Learned estimates of DFT results for known or invented materials:

ScIr₆Ge₄ (space group #187) by ML-r²SCAN -> volume 15.3 Å³ per atom
Ga₁₇RuMo₃O₃₆ (space group #1) by ML-r²SCAN -> volume 10.7 Å³ per atom
Co₂InAs (space group #225) by ML-r²SCAN -> volume 14.3 Å³ per atom
CdHgPt2Se4 (space group R3) by ML-r2SCAN+rVV10 -> volume 22.1 Å³ per atom
Zr₃Mg (space group #51) by ML-r²SCAN -> volume 22.9 Å³ per atom
CrGaBi₃AuSe₈ (space group #11) by ML-HSE06 -> volume 26.8 Å³ per atom
K₄MgF₆ (space group #167) by ML-r2SCAN+rVV10 -> volume 16.0 Å³ per atom
V₂Mo₂O₁₁ (space group #12) by ML-r2SCAN+U+rVV10 -> volume 12.7 Å³ per atom